{"formula": "bilayer CdSe", "xc": "ML-r2SCAN+rVV10", "remark": "this method failed a lab check", "work of separation W_sep [J m-2]": 0.290}
{"formula": "bilayer Ta3RuS8", "xc": "ML-r2SCAN+rVV10", "remark": "this method failed a lab check", "work of separation W_sep [J m-2]": 0.350}
{"formula": "bilayer CoAsS3", "xc": "ML-r2SCAN+rVV10", "remark": "this method failed a lab check", "work of separation W_sep [J m-2]": 0.347}
{"formula": "two-layer Ag₂WS₄", "xc": "ML-r2SCAN+rVV10", "remark": "this method failed a lab check", "work of separation W_sep [J m-2]": 0.232}